Approximate values from a learned model for known or invented materials

Task: estimate the ML-r²SCAN result for Ca2O6PtZn (P21/c, no. 14).
Answer: maximum phonon gap 53 cm⁻¹

Q: What does ML-r²SCAN give for CuINiO6 (P312, no. 149)?
A: The maximum phonon gap is 45 cm⁻¹.

Q: What does ML-r²SCAN give for Cu3S4Sm3 (I-43d, no. 220)?
A: The maximum phonon gap is 35 cm⁻¹.

Task: estimate the ML-r²SCAN result for NaBiF4 (I41/a).
Answer: maximum phonon gap 0 cm⁻¹